crystal	theory	density [g/cm³]
amorphous As₂₉Ga₇Ge₅S₃₉Se₂₀	an ML model of a learned potential	3.52
amorphous Si₀.₅₇Al₀.₃₇La₀.₀₆O₁.₇₈₅	an ML model of a learned potential	2.65